According to ML-r²SCAN+rVV10 with HSE06 band edges, the NdMg2(111)/rhombohedral Al2O3(01-12) interface, fit 2 (remark: this method failed a lab check; 4f levels left out) has a Schottky barrier Φn of 3.1 eV.

At the ML-r²SCAN+rVV10 with HSE06 band edges level, I4/mmm Y2BiO2(103) on F-43m GaSb(100) (remark: this method failed a lab check) shows a Schottky barrier Φn of 0.8 eV.

According to ML-r²SCAN+rVV10 with HSE06 band edges, the Al(110)/cubic LaAlO3(110) interface (remark: this method failed a lab check) has a Schottky barrier Φn of 0.8 eV.

At the ML-r²SCAN+rVV10 with HSE06 band edges level, the TaC(100)/AgCoO2(10-10) interface (remark: this method failed a lab check) shows a Schottky barrier Φn of 1.0 eV.